Properties predicted by machine learning for real and hypothetical materials (not simulated directly)

Formula & Space group & System & Functional & Ionization energy [eV] \\
\hline
Y2(CS3)2(C2S4)·2H2O & Cmcm & (010) surface, from the bulk band edges & ML-r2SCAN+rVV10 & 6.15 \\
monoclinic CsO4SbTi(0 1 0) slab & No. 11 & from the bulk band edges & ML-r²SCAN & 5.43 \\
orthorhombic CuLaN4Zr2(0 0 1) slab & No. 63 & from the bulk band edges & ML-HSE06 & 3.70 \\
orthorhombic CuS2Sb(0 1 0) slab & No. 62 & from the bulk band edges & ML-r2SCAN+rVV10 & 5.07 \\
tetragonal CaCs2O2(1 0 1) slab & No. 139 & from the bulk band edges & ML-HSE06 & 2.78 \\
Li2B2SeS3 & C2 & (20-1) surface, from the bulk band edges & ML-r²SCAN & 5.71 \\
tetragonal Bi2MnO4(1 1 0) slab & No. 135 & from the bulk band edges & ML-HSE06 & 5.31 \\
cubic NbO6Pb2Y(1 1 1) slab & No. 225 & from the bulk band edges & ML-HSE06 & 4.95 \\